Crystal; Functional; Result
tetragonal silver aluminum telluride (110)/rhombohedral lanthanum aluminate (10-14) heterojunction; ML-r²SCAN+rVV10 with HSE06 band edges; valence band offset (AgAlTe2 relative to LaAlO3) 3.18 eV
hexagonal cadmium selenide (11-20)/cubic indium antimonide (110) heterojunction; ML-r²SCAN+rVV10 with HSE06 band edges; valence band offset (CdSe relative to InSb) -1.26 eV